Estimates, from a fitted model

# ML-estimated band gap [electron volts]; ML-estimated dielectric constant; ML-estimated Debye θ [kelvin]
Dy0.09Y0.91MnO3, 1.34 18.1 510
Sn0.1Te0.08Pb0.92Se0.9, 0.14 311 180
LaInS<sub>3</sub>, 1.60 22.1 280
Sr<sub>3</sub>In<sub>2</sub>Br<sub>2</sub>O<sub>5</sub>, 3.46 15.1 300
GeHgSe<sub>3</sub>, 1.73 17.5 170
Sr<sub>0.2</sub>La<sub>0.8</sub>Mn<sub>2</sub>Sb<sub>2</sub>, 0.24 22.8 230
BiOCl<sub>0.2</sub>Br<sub>0.8</sub>, 2.77 45.3 170
InCo<sub>3</sub>N<sub>4</sub>, 0.47 19.3 430
Ag<sub>3</sub>SeBr, 0.83 16.6 140
Nb<sub>3</sub>Cu<sub>0.8</sub>Co<sub>0.2</sub>O<sub>8</sub>, 1.59 29.1 510
Nd<sub>3</sub>Mo<sub>0.08</sub>W<sub>0.92</sub>Cl<sub>3</sub>O<sub>6</sub>, 3.45 18.3 340
Lu<sub>0.59</sub>Pr<sub>0.41</sub>VO<sub>4</sub>, 3.44 11.4 390
Ga<sub>1.69</sub>Cu<sub>0.31</sub>Se<sub>2.65</sub>, 1.83 10.4 250
Be<sub>2</sub>TaN<sub>3</sub>, 2.52 26.7 610
Zn<sub>0.96</sub>Tl<sub>0.04</sub>Te, 2.10 10.7 220
LaAgO<sub>2</sub>, 3.60 11.0 250
Lu3AsO7, 5.11 14.3 400
YBi<sub>1.47</sub>Sb<sub>0.53</sub>ClO<sub>4</sub>, 2.17 23.7 300
Zn0.9415Cu0.0141Pd0.0095S, 3.24 8.6 330
NaAgPS3 (space group Cmcm), 2.87 9.7 230
CdGaAsSe, 1.36 11.7 250
Al<sub>0.95</sub>Ga<sub>0.05</sub>P, 2.49 9.8 520
Tl2SBr6, 2.16 13.6 120
TbOF, 6.40 12.6 410
NaAs, 1.11 14.6 240
O<sub>8</sub>P<sub>3</sub>Zn, 7.20 6.1 460
Ca<sub>1.7</sub>Sr<sub>0.3</sub>RuO<sub>4</sub>, 0.93 14.1 410
MnHgIn<sub>2</sub>Se<sub>6</sub>, 1.33 16.4 170
Rb<sub>4</sub>HoSe<sub>3.92</sub>S<sub>0.08</sub>HO<sub>0.5</sub>, 2.39 8.6 150
K8SnOs3Br21Cl3, 1.69 7.9 130
BaLa<sub>2</sub>Se<sub>4</sub>, 2.19 17.9 220
rhombohedral Ta<sub>2</sub>Co<sub>4</sub>WO<sub>12</sub> (space group #160), 2.50 19.6 420